Predictions of a model fitted to DFT (not calculations):

RbErO2 (10-14)/LaOF (100) heterointerface by ML-r2SCAN+rVV10 with HSE06 band edges (remark: 4f levels left out) → valence band offset (film relative to the substrate) 0.42 eV